Surrogate-model predictions

Crystal & Space group & System & Theory & Result \\
\hline
ZrHfO4 & Pc & nearest-neighbor Fe_Hf–V_Zr pair, ordered alloy & ML-predicted hybrid DFT (HSE06) & binding energy (Fe_Hf′ + V_Zr′′ ⇌ (Fe_Hf–V_Zr)′′′, energy cost of separating the pair) 0.11 eV \\
Ge & - & nearest-neighbor Sn_Ge–Ti_Ge pair & estimated hybrid DFT (HSE06) & binding energy (Sn_Ge^{×} + Ti_Ge^{×} ⇌ (Sn_Ge–Ti_Ge)^{×}, energy cost of separating the pair) 0.03 eV \\
GaP & - & nearest-neighbor N_P–Zr_Ga pair & ML-estimated hybrid DFT (HSE06) & binding energy (Fermi level in the middle of the gap, energy cost of separating the pair) 0.31 eV \\
MgO & - & nearest-neighbor Nb_Mg–Zr_Mg pair & estimated hybrid DFT (HSE06) & binding energy (neutral pair from neutral constituents, energy cost of separating the pair) 0.8 eV \\
rutile SnO2 & P42/mnm & Zr on Sn's site next to interstitial H & ML-hybrid DFT (HSE06) & binding energy (Zr_Sn^{×} + H_i^{•} ⇌ (Zr_Sn–H_i)^{•}, energy cost of separating the pair) 0.16 eV \\
Si & - & nearest-neighbor Cu_i–Si_i pair & ML-hybrid DFT (HSE06) & binding energy (Cu_i^{×} + Si_i′ ⇌ (Cu_i–Si_i)′, energy cost of separating the pair) 1.59 eV \\
h-BN & P63/mmc & nearest-neighbor C_B–F_N pair & ML-predicted hybrid DFT (HSE06) & binding energy (C_B^{•} + F_N^{••} ⇌ (C_B–F_N)^{•••}, energy cost of separating the pair) -2.45 eV \\
ZnO & - & nearest-neighbor Se_O–Li_i pair & estimated hybrid DFT (HSE06) & binding energy (Fermi level in the middle of the gap, energy cost of separating the pair) 0.16 eV \\
GaN & - & nearest-neighbor Ag_Ga–Te_N pair & ML-predicted hybrid DFT (HSE06) & binding energy (Ag_Ga′′ + Te_N^{•} ⇌ (Ag_Ga–Te_N)′, energy cost of separating the pair) 1.53 eV \\
alpha-Al2O3 & R-3c & In on Al's site next to Mg on Al's site & ML-estimated hybrid DFT (HSE06) & binding energy (Fermi level in the middle of the gap, energy cost of separating the pair) 0.02 eV \\
3C-SiC & - & nearest-neighbor Cl_Si–V_C pair & estimated hybrid DFT (HSE06) & binding energy (Cl_Si^{•} + V_C^{••} ⇌ (Cl_Si–V_C)^{•••}, energy cost of separating the pair) 1.16 eV \\
monoclinic HfO2 & P21/c & nearest-neighbor Y_Hf–Cr_i pair & surrogate hybrid DFT (HSE06) & binding energy (Y_Hf′ + Cr_i^{•••} ⇌ (Y_Hf–Cr_i)^{••}, energy cost of separating the pair) 0.93 eV \\
α-quartz SiO2 & P3221 & Li on Si's site next to P on O's site & ML-predicted hybrid DFT (HSE06) & binding energy (Li_Si′′′ + P_O^{×} ⇌ (Li_Si–P_O)′′′, energy cost of separating the pair) 1.09 eV \\
AlN & - & nearest-neighbor Hf_Al–Al_i pair & surrogate hybrid DFT (HSE06) & binding energy (Hf_Al^{•} + Al_i^{•••} ⇌ (Hf_Al–Al_i)^{••••}, energy cost of separating the pair) -1.35 eV \\
2H-MoS2 & P63/mmc & B on Mo's site next to Br on S's site & estimated hybrid DFT (HSE06) & binding energy (B_Mo′′′ + Br_S^{•} ⇌ (B_Mo–Br_S)′′, energy cost of separating the pair) 1.66 eV \\
antiferrodistortive TiSrO3 & - & nearest-neighbor Sr_Ti–Cr_i pair & ML-predicted hybrid DFT (HSE06) & binding energy (Sr_Ti′′ + Cr_i^{••} ⇌ (Sr_Ti–Cr_i)^{×}, energy cost of separating the pair) 0.41 eV \\